Estimates, from a fitted model

# ML-estimated volume per atom [Å³/atom]; ML-estimated T_m [K]
LiNdP2H4CO7: 11.0, 850
B3La3P: 19.7, 1800
GdNa10Sn12: 30, 760
In2Cr2H2SeO11: 11.6, 1200
CuNaS2: 19.4, 790
MoNa2O6S: 14.1, 850
AlB6Ca6InO18: 11.3, 1700
Cs2F6Ta: 19.6, 900